{"compound": "Cs2NaLuAs2", "space_group": "P-4", "method": "ML-r2SCAN+rVV10", "effective hole mass for density of states calculations [m_e]": 3.19}